# Estimates from a network trained on simulations for possibly hypothetical materials

Compound	Space group	Method	Phonon free energy F_ph(100 K) [meV atom⁻¹]
tetragonal ScZnAsO	P4/nmm	ML-DFT (r2SCAN)	40
tetragonal AgRu(CaO4)2	P4/mmm	ML-DFT (r2SCAN)	60